{"formula": "a-SiO2/a-HfO2 heterostructure with a ternary oxide interlayer of 50 cation% Tc and 50 cation% Ta", "xc": "ML-DFT (r2SCAN)", "remark": "a learned potential made the glass; this method failed a lab check; the HfO2 is largely crystalline", "threshold-voltage change (ΔV_TH) [V]": -0.250}
{"formula": "TeSeO", "sg": "P21/c", "case": "N on O's site, in the growth that favours it most", "xc": "ML-r2SCAN with HSE06 band edges", "remark": "further charges may be stable", "defect formation enthalpy with the Fermi energy at midgap [eV]": 2.76}
{"formula": "RbLa6VCuO13", "sg": "Cm", "xc": "ML-DFT (r2SCAN)", "CBM effective mass [mₑ]": 17.0}
{"formula": "monoclinic Ba6Nb2GeB2", "sg": "P21, monoclinic", "xc": "ML-r2SCAN+rVV10", "ΔH_f [eV per atom]": -0.15}